Learned estimates of DFT results for possibly hypothetical materials:

formula  space group  system  functional  ionization energy [eV]
(001)-oriented Ag2 O4 Si1 Sr1 surface  I222, no. 23  from the bulk band edges  ML-HSE06  5.07
Mg3NiO4  Cmmm  (100) surface, from the bulk band edges  ML-HSE06  5.85